Surrogate-model predictions

{"formula": "α-Ti₃SiC₂(101̄2)/δ-NbN(100) interface", "xc": "surrogate r²SCAN+rVV10", "ideal work of separation (W_sep) [J/m^2]": 2.81}
{"formula": "Pb(111) on top of HfO₂(111) (baddeleyite type)", "xc": "surrogate r²SCAN+rVV10", "remark": "this method failed a lab check: a work of adhesion's change between two substrates", "separation work [J/m^2]": 0.46}
{"formula": "hexagonal Mg(101̄1)/cubic LaP(100) interface", "xc": "surrogate r²SCAN+rVV10", "remark": "this method failed a lab check: work of separation", "ideal work of separation (W_sep) [J/m^2]": 0.99}
{"formula": "Pm-3m Ba3SnO(100) on P63/mmc Be(0001)", "xc": "surrogate r²SCAN+rVV10", "ideal work of separation (W_sep) [J/m^2]": 1.82}
{"formula": "cubic RhSi(110)/perovskite NdScO₃(100) interface", "xc": "surrogate r²SCAN+rVV10", "remark": "this method failed a lab check: work of separation", "ideal work of separation (W_sep) [J/m^2]": 1.55}
{"formula": "La(001) on top of anti-anatase-structured Mo₂N(001)", "xc": "surrogate r²SCAN+rVV10", "remark": "this method has passed no lab check, and failed one on pairs that react", "separation work [J/m^2]": 2.53}
{"formula": "tetragonal BaNb₇O₉(001)/hexagonal MnSb(101̄0) interface", "xc": "surrogate r²SCAN+rVV10", "ideal work of separation (W_sep) [J/m^2]": 0.73}
{"formula": "P-3m1 Ag2BaS2(0001) on R-3m SrCN2(01-12)", "xc": "surrogate r²SCAN+rVV10", "ideal work of separation (W_sep) [J/m^2]": 0.7}
{"formula": "cubic GaSb(111)A/hexagonal MnTe(0001) interface", "xc": "surrogate r²SCAN+rVV10", "ideal work of separation (W_sep) [J/m^2]": 1.06}
{"formula": "monoclinic ZrS₃(001)/monoclinic TaON(100) interface", "xc": "surrogate r²SCAN+rVV10", "ideal work of separation (W_sep) [J/m^2]": 0.31}
{"formula": "hexagonal Zn(0001)/P-AuBr(001) interface", "xc": "surrogate r²SCAN+rVV10", "remark": "this method failed a lab check: work of separation", "ideal work of separation (W_sep) [J/m^2]": 0.33}
{"formula": "δ-NbN(100)/MAX-phase Ti₂GaN(0001) interface", "xc": "surrogate r²SCAN+rVV10", "ideal work of separation (W_sep) [J/m^2]": 4.02}
{"formula": "CsCl-type SmRh(100)/cubic Sc₄C₃(110) interface", "xc": "surrogate r²SCAN+rVV10", "remark": "this method failed a lab check: work of separation", "ideal work of separation (W_sep) [J/m^2]": 3.3}
{"formula": "Pnma CoB(210) on Fm-3m LaH2(110)", "xc": "surrogate r²SCAN+rVV10", "ideal work of separation (W_sep) [J/m^2]": 2.04}
{"formula": "CsCl-type TmTl(110)/half-Heusler TmNiSb(110) interface", "xc": "surrogate r²SCAN+rVV10", "remark": "this method failed a lab check: work of separation", "ideal work of separation (W_sep) [J/m^2]": 2.09}
{"formula": "tetragonal Sn(100)/hexagonal LaZn₅(112̄1) interface", "xc": "surrogate r²SCAN+rVV10", "ideal work of separation (W_sep) [J/m^2]": 1.75}
{"formula": "Pm-3m LuPd(110) on Pnma Fe3C(010)", "xc": "surrogate r²SCAN+rVV10", "ideal work of separation (W_sep) [J/m^2]": 3.03}
{"formula": "P63/m Nb3S4(10-10) on R-3 NiTiO3(10-11)", "xc": "surrogate r²SCAN+rVV10", "remark": "this method failed a lab check: work of separation", "ideal work of separation (W_sep) [J/m^2]": 1.35}
{"formula": "Im-3m Na(110) on P4/mmm NbIr(100)", "xc": "surrogate r²SCAN+rVV10", "ideal work of separation (W_sep) [J/m^2]": 1.72}
{"formula": "F-43m AlAs(110) on Imma NiFe2O4(100) [spinel (110)]", "xc": "surrogate r²SCAN+rVV10", "ideal work of separation (W_sep) [J/m^2]": 1.98}
{"formula": "B2 YAg(110)/cubic HfB₁₂(111) interface", "xc": "surrogate r²SCAN+rVV10", "ideal work of separation (W_sep) [J/m^2]": 3.94}
{"formula": "tetragonal Ni₂B(101)/hexagonal Ti(0001) interface", "xc": "surrogate r²SCAN+rVV10", "ideal work of separation (W_sep) [J/m^2]": 5.34}
{"formula": "tetragonal Ta₅Ge₃(110)/hexagonal MnSb(101̄0) interface", "xc": "surrogate r²SCAN+rVV10", "ideal work of separation (W_sep) [J/m^2]": 2.62}
{"formula": "Al(111) on top of Ti-terminated orthorhombic perovskite-structured CaTiO₃(010)", "xc": "surrogate r²SCAN+rVV10", "remark": "this method failed a lab check: a work of adhesion's change between two substrates", "separation work [J/m^2]": 1.46}
{"formula": "antifluorite K₂S(111)/tetragonal HfO₂(001) interface", "xc": "surrogate r²SCAN+rVV10", "ideal work of separation (W_sep) [J/m^2]": 0.3}
{"formula": "P63/mmc Hf(10-11) on R-3c InBO3(10-14)", "xc": "surrogate r²SCAN+rVV10", "remark": "this method failed a lab check: work of separation", "ideal work of separation (W_sep) [J/m^2]": 3.22}
{"formula": "cubic Si(110)/tetragonal AlGaAs₂(100) [zincblende (110)] interface", "xc": "surrogate r²SCAN+rVV10", "ideal work of separation (W_sep) [J/m^2]": 2.46}
{"formula": "P-3m1 Pd3P2S8(0001) on P3121 Te(10-10)", "xc": "surrogate r²SCAN+rVV10", "ideal work of separation (W_sep) [J/m^2]": 0.15}
{"formula": "monoclinic Ta₆S(001)/tetragonal Ti₃Ge(110) interface", "xc": "surrogate r²SCAN+rVV10", "ideal work of separation (W_sep) [J/m^2]": 4.56}
{"formula": "tetragonal Cu₂ZnGeS₄(001)/ferroelectric orthorhombic HfO₂(100) interface", "xc": "surrogate r²SCAN+rVV10", "ideal work of separation (W_sep) [J/m^2]": 1.03}
{"formula": "W(110) on top of Sn-terminated orthorhombic perovskite-structured CaSnO₃(010)", "xc": "surrogate r²SCAN+rVV10", "remark": "this method failed a lab check: a work of adhesion's change between two substrates", "separation work [J/m^2]": 3.15}
{"formula": "wurtz-stannite AgCd₂GaS₄(100)/orthorhombic Ag₂BaSnS₄(001) interface", "xc": "surrogate r²SCAN+rVV10", "ideal work of separation (W_sep) [J/m^2]": 0.76}